compound & symmetry & functional & wavelength at the reflectance minimum [nm] \\
\hline
Al$_{2}$IrPt & No. 225 & ML-r2SCAN & 462 \\